ML-r2SCAN+rVV10 gives Hf0.94Sc0.06O1.46N0.34 glass (remark: a learned potential made the glass) a Young's modulus E of 158 GPa. ML-r2SCAN, quasi-harmonic to first order gives Ti2Al2Au (Cmcm, no. 63) a mean linear thermal expansion coefficient at 300 K from r2SCAN of 10.7 10⁻⁶/K. ML-r2SCAN+rVV10 predicts that Mg4Zn8Pd3Se15 (P-1, no. 2) has a formation enthalpy of -0.84 eV atom⁻¹. ML-r²SCAN gives an amorphous SiO2/HfO2 stack with an oxide layer whose cations are 50% lithium and 50% tungsten (remark: a learned potential made the glass; this method failed a lab check; the HfO2 is largely crystalline) a change in threshold voltage of -0.651 V. ML-r2SCAN+rVV10 gives KSb5AsC9 (P21212, no. 18) a bare plasma frequency ω_pl of 2.95 eV. ML-r2SCAN, quasi-harmonic to first order predicts that Mg2IrPt (Fm-3m, no. 225) has a mean linear thermal expansion coefficient at 300 K from r2SCAN of 10.6 10⁻⁶/K. ML-r²SCAN predicts that Sc6Pd5Ag (Immm) has a bare plasma frequency ω_pl of 5.62 eV. ML-r²SCAN predicts that TaCr2/Ge(110) has an interfacial energy σ of 0.98 J/m². ML-r²SCAN gives the Pb3Ti/HfO2 interface (remark: a learned potential made the glass) an unrelaxed W_sep of 0.90 J/m². ML-r2SCAN+U gives Ni16Sn15SiO48 (R3, no. 146) an estimated VBM–CBM gap of 2.47 eV. ML-r²SCAN gives Ca2IrAs (Amm2, no. 38) a formation enthalpy of -0.83 eV atom⁻¹. ML-r²SCAN predicts that crystalline W3Ru on amorphous HfSiO4 with 7 O/nm² between them (remark: a learned potential made the glass) has an unrelaxed W_sep of 1.16 J/m².